Machine-learning estimates, not calculations

Formula & Space group & System & Functional & Remark & Result \\
\hline
monoclinic ZrO2 & P21/c & Hf on Zr's site next to Sn on Zr's site & ML-HSE & shallow levels aren't counted & transition level above valence band (0/-2) 4.18 eV \\
ordered Hf$_{0.5}$Zr$_{0.5}$O$_{2}$ & Pc & (O$_{i}$ + Fe$_{i}$) complex, ordered alloy structure & surrogate HSE & shallow levels aren't counted & transition level above valence band (-1/-2) 3.92 eV \\
β-Si$_{3}$N$_{4}$ & - & (Si$_{N}$ + Ca$_{Si}$) complex & ML-HSE & shallow levels aren't counted & transition level above valence band (+1/0) 2.64 eV \\
ferroelectric orthorhombic HfO$_{2}$ & - & (Si$_{Hf}$ + Lu$_{Hf}$) complex & ML-HSE & shallow levels aren't counted & transition level above valence band (+2/+1) 0.42 eV \\
hexagonal GeO$_{2}$ & - & (Ti$_{Ge}$ + Se$_{O}$) complex & ML-estimated HSE & shallow levels aren't counted & transition level above valence band (+4/+3) 0.19 eV \\
monoclinic Ga$_{2}$O$_{3}$ & - & (Si$_{O}$ + Hf$_{Ga}$) complex & estimated HSE & shallow levels aren't counted & transition level above valence band (+1/-1) 3.18 eV \\
4H-SiC & P63mc & F on C's site next to In on C's site & ML-estimated HSE & shallow levels aren't counted & transition level above valence band (0/-1) 3.05 eV \\
low quartz (SiO$_{2}$) & - & (Fe$_{i}$ + N$_{O}$) complex & estimated HSE & shallow levels aren't counted & transition level above valence band (+2/+1) 0.59 eV \\
zircon-type HfSiO$_{4}$ & - & (La$_{Hf}$ + Ge$_{Si}$) complex & estimated HSE & shallow levels aren't counted & transition level above valence band (0/-1) 0.66 eV \\
alpha-Al2O3 & R-3c & N on O's site next to Re on Al's site & surrogate HSE & shallow levels aren't counted & transition level above valence band (+1/0) 3.88 eV \\
GaN & - & (Mo$_{Ga}$ + Al$_{Ga}$) complex & estimated HSE & shallow levels aren't counted & transition level above valence band (+3/+2) 0.77 eV \\
C & Fd-3m & (Cr$_{i}$ + C$_{i}$) complex & ML-HSE & shallow levels aren't counted & transition level above valence band (+1/0) 2.64 eV \\
InGaZnO4 & P2/m & vacancy of Ga next to a vacancy of Ga, an ordered alloy & ML-estimated HSE & shallow levels aren't counted & transition level above valence band (-3/-5) 2.66 eV \\
InP & - & (Sc$_{In}$ + Sb$_{In}$) complex & ML-predicted HSE & shallow levels aren't counted & transition level above valence band (+2/+1) 0.82 eV \\
bixbyite In2O3 & Ia-3 & Li on In's site next to Mg on In's site & ML-HSE & shallow levels aren't counted & transition level above valence band (-1/-2) 1.7 eV \\
AlN & - & (S$_{N}$ + Mo$_{Al}$) complex & ML-predicted HSE & shallow levels aren't counted & transition level above valence band (+3/+2) 1.13 eV \\
molybdenite (MoS$_{2}$) & P6$_{3}$/mmc & (Mn$_{i}$ + K$_{Mo}$) complex & ML-estimated HSE & shallow levels aren't counted & transition level above valence band (+1/0) 0.08 eV \\
GaAs & - & (Li$_{i}$ + P$_{Ga}$) complex & ML-estimated HSE & shallow levels aren't counted & transition level above valence band (+3/+1) 0.33 eV \\
rhombohedral AlLaO$_{3}$ & - & vanadium in an interstitial position neighboring Sn incorporated on the La sublattice & surrogate HSE & shallow levels aren't counted & transition level above valence band (+5/+4) 0.79 eV \\